Y2O2Te in I4/mmm, N on O's site, in the growth that favours it most; ML-r²SCAN with HSE06 band edges (remark: further charges may be stable); defect formation energy with E_F halfway between the VBM and CBM: 0.09 eV